Note: every value here is a machine-learned estimate of the named method's result; none was calculated or measured. Some random noise has been added.

The neutral complex binding energy that ML-estimated HSE06 assigns to a pair of adjacent defects in GaAs (F-43m) comprising the O-on-As substitution and an extra N atom between lattice sites is about 1.8 eV.
For the 1NN complex of the F_i defect with one Cl atom in place of a host As atom in BAs, the ML-estimated HSE06 pair binding energy (energy of the isolated neutral defects minus that of the neutral pair) is about 3.48 eV.
In this work, the binding energy (cost of moving the two defects far apart, all species neutral) for a single Fe interstitial in the first coordination shell of one Al atom in place of a host Zn atom in ZnTe at the ML-estimated HSE06 level is about 0.9 eV.
Going by ML-estimated r2SCAN+rVV10, the relaxed work of separation (impurity left on the energetically preferred surface) for an overlayer of Cu(111) on MoO3(100) (molybdite structure) with Cl at an areal density of 3.5 nm^-2 at the buried interface (remark: this method failed a lab check: a work of adhesion's change between two substrates) should be 0.53 J/m2.
ML-estimated HSE06 predicts the pair binding energy (energy of the isolated neutral defects minus that of the neutral pair) for substitutional Y on the Si site as a nearest neighbour of Bi on the Si sublattice in SiGe (F-43m) to be 1.58 eV.
With the ML-estimated HSE06 functional, the defect-pair binding energy (all species neutral, positive for attraction) for the 1NN complex of the Ta_Ge substitutional defect with the W_i defect in Ge works out to about 2.2 eV.
Property: interface segregation energy (referenced to the dopant inside the semiconductor, negative if the best interface site attracts it); system: a single Hf interstitial at the boundary between SiGe3(001) and a film of amorphous SiO2 (remark: an idealized interface; a learned potential made the glass); ML-estimated r2SCAN value: about -4.8 eV.
The ML-estimated r2SCAN+rVV10 prediction for the relaxed work of separation (impurity left on the energetically preferred surface) of matlockite-type LaOBr(001) coated with Sb(0001), with 2.2e14 atoms/cm² of F at the boundary (remark: this method failed a lab check: a work of adhesion's change between two substrates) is about 0.17 J/m2.
The short answer is that the ML-estimated HSE06 binding energy (cost of moving the two defects far apart, all species neutral) for the S_i defect paired with a single Sc atom replacing Ca at nearest-neighbour distance in CaF2 (Fm-3m) is 6.5 eV.
